In place of calculations or measurements, all entries below give a machine-learned model's estimate of what the named method would yield. Some random noise has been added.

Within ML-estimated r2SCAN, the work of separation (relaxed separated slabs minus the joined interface, per unit area, with the impurity on its preferred side) for Pd(001)/W2C(111) (ζ-Fe2N structure) with O impurities at 1.0e15 cm⁻² between film and substrate (remark: not checked against measurements) comes to 0.9 J/m2.
With ML-estimated HSE06, the pair binding energy (neutral charge states, negative if unbound) for the first-neighbour pair formed by Br at a site normally held by N and an extra Hf atom between lattice sites in bulk hexagonal BN is 1.9 eV.
The work of separation that ML-estimated r2SCAN assigns to Cd(0001) bonded to matlockite-type LaOBr(001) with 0.88 ML of S in between (remark: not checked against measurements) is 0.2 J/m².
As for substitutional N on the Ge site located at the Ge(111)/Na boundary (remark: an idealized interface), the minimum segregation energy (interface minus semiconductor interior, at the most favourable site) with ML-estimated r2SCAN comes out at about -2.0 eV.
For the first-neighbour pair formed by O at an interstitial site and one Cl atom in place of a host N atom in BN (P63/mmc), the complex binding energy (sum of the two neutral formation energies minus that of the neutral pair) at the ML-estimated HSE06 level of theory is about 8.01 eV.
In the ML-estimated HSE06 description of S occupying one Si site as a nearest neighbour of a single Pt interstitial in SiGe, ordered as zinc blende (the real alloy is random), the neutral-state binding energy is 1.1 eV.
ML-estimated HSE06 association energy (energy released on pairing, with all species neutral) for an interstitial Al atom taken up by a vacancy left by a missing O atom in θ-Al2O3: about 2.6 eV.
